Estimates, from a fitted model

If I recall correctly, Cu3Nd6S10I0.9Cl0.1 has an ML-estimated band gap of 2.47 eV.
Lab notebook, p. 12: EuBiSe₂F, ML-estimated energy gap = 1.2 eV